# Surrogate-model predictions for materials that may not exist

Ca1 F4 [P-1, No. 2] / ML-HSE06, on the structure from r2SCAN+rVV10 / electronic permittivity: 2.70
Ti2Mn2C3 [Cmmm], (201) surface / ML-RPBE / adsorption energy of N by RPBE: -0.69 eV
N1 Ti3 Tl1 [Cmcm, No. 63] / ML-r2SCAN meta-GGA / energy of formation: -0.90 eV/atom
amorphous Si₅₆Mo₂₄H₁₀O₁₀ (mass density 2.292 g cm⁻³) / ML-r2SCAN+rVV10 (remark: a learned potential made the glass) / formation energy: -0.27 eV/atom
ZrAl₃/F-terminated diamond (111) / ML-r2SCAN with HSE06 band edges (remark: this method failed a lab check) / electron barrier: 0.53 eV
Si4 Zn3 [P4₂/mnm, No. 136] / ML-r2SCAN meta-GGA / bulk modulus: 81 GPa
GaAs (100) (F-43m) covered by CaTe (100) (Fm-3m), coincidence cell 2 / ML-r2SCAN+rVV10 with HSE06 band edges / valence offset (film less substrate): -0.63 eV
amorphous As35Si57Te8 / ML-r2SCAN+D3 (remark: a learned potential made the glass) / formation energy: -0.17 eV/atom
O3 Pb1 Sn2 [C2/c, No. 15], interstitial O (Oᵢ), in the growth that favours it most / ML-r2SCAN with HSE06 band edges (remark: further charges may be stable) / formation energy with Fermi level in mid gap: 0.79 eV
C1 In4 Zr6 [Ama2, No. 40] / ML-r2SCAN meta-GGA / energy of formation: -0.49 eV/atom
Zr₂Ag/InP (001) / ML-r2SCAN with HSE06 band edges (remark: this method failed a lab check) / electron barrier: 0.21 eV
calcium ferrite-type SrIn₂O₄, Sn at the In position (Sn_In), in the growth that favours it most / ML-r2SCAN with HSE06 band edges (remark: further charges may be stable) / formation energy with Fermi level in mid gap: -1.17 eV
Rb1 S3 Y1 Zn1 [P-1, No. 2] / ML-r2SCAN+rVV10 / energy of formation: -1.76 eV/atom
YAlSnTeSe3 [P-1], at 300 K / ML-r2SCAN+rVV10 / isotopically pure lattice thermal conductivity: 0.83 W/(m K)
O2 Si1 [Cc, No. 9], Al at the Si position (Al_Si) / ML-HSE06 hybrid DFT (remark: further charges may be stable) / transition level above valence band (0/-1): 1.51 eV
amorphous Co₉₀W₆Mo₄ / ML-r2SCAN meta-GGA (remark: a learned potential made the glass) / density: 9.91 g/cm³